Rough figures, taken from calculations and perturbed at random.

Within approximate r²SCAN+rVV10, the work of separation W_sep for Cu2HgSiTe4(110)/ScAlN2(110) [wurtzite (10-10)] comes to 0.92 J/m2.
The approximate r²SCAN+rVV10 prediction for the work of separation W_sep of LaOS(110)/Sb2TeSe2(0001) is about 0.3 J/m2.
Approximate r²SCAN+rVV10 work of separation W_sep for P-3m1 Sb2Te(0001) on R-3m Y2C(0001): about 2.5 J/m2.
Applied to Pm-3m MgPd(100) on P21/c NdSe2(100) (remark: this method failed a lab check: work of separation), approximate r²SCAN+rVV10 gives the work of separation W_sep as 2.15 J/m2.
The table lists the approximate r²SCAN+rVV10 work of separation W_sep for Cmcm TiSi2(010) on C2/m CuAl(11-2) as about 2.61 J/m2.
For YMg(100)/Y3Al5O12(100) (remark: this method failed a lab check: work of separation), the approximate r²SCAN+rVV10 work of separation W_sep is 2.06 J/m2.
With approximate r²SCAN+rVV10, the work of separation W_sep for V2B3(010)/ZnTe(110) (remark: this method failed a lab check: work of separation) is 1.89 J/m2.
The approximate r²SCAN+rVV10 work of separation W_sep for I4/mcm Ba3TiS5(001) on Fm-3m MgO(100) is about 0.66 J/m2.
For reference, the approximate r²SCAN+rVV10 work of separation W_sep for Pnma BaCl2(001) on P63mc BeO(10-10) is 0.4 J/m2.
Next is Fe(110) on C(111) (diamond structure) (remark: this method failed its lab check), where approximate r²SCAN+rVV10 puts the work of separation W_sep at about 2.21 J/m2.
Approximate r²SCAN+rVV10 predicts the work of separation W_sep for Y5Si3(10-10)/MoSi2(101) to be 3.01 J/m2.
